compound & symmetry & theory & remark & result \\
\hline
4H-SiC (0001) covered by LaCu$_2$ & - & ML-r2SCAN with HSE06 band edges & this method failed a lab check & electron barrier 1.24 eV \\
WHfZnO$_6$ & P$\bar{4}$2$_1$m, #113 & ML-r2SCAN meta-GGA & without LO-TO splitting & highest zone-center phonon frequency 877 cm⁻¹ \\